Estimated by a model fitted to DFT

Task: estimate the ML-predicted HSE06 result for an extra, interstitial manganese atom beside silicon replacing a hafnium atom in monoclinic HfO2 (remark: shallow levels aren't counted).
Answer: ε(-2/-3) measured down from the conduction band edge 0.23 eV